These calculated values have been blurred a little, so none is exact.

Within the approximate HSE approximation, the migration barrier in the (0 0 1) plane for V_Si-mediated Sn_Si diffusion in 4H-SiC (q=0, unpaired electrons: 2) takes the value 6.82 eV.
The approximate r²SCAN number for the (+1/0) donor level above the valence band of a complex of N replacing O and Sr replacing Hf in polar orthorhombic HfO2 (Pca2_1) is about 1.0 eV.
We consider a complex of Si replacing Ga and Zn replacing Ga in hexagonal GaN, for which the approximate r²SCAN energy of the lowest-lying structure found with net charge 0 and pair distance 4.5 Å, referenced to the closest pair is about 0.4 eV.
For TiC on GaP(001) (remark: this method failed a lab check: a barrier's change between two contacts on one III–V crystal; this method failed a lab check: a barrier's change between two nitrides or other such compounds on Si or Ge), the approximate r²SCAN with HSE06 band edges φ_Bn is about 1.20 eV.
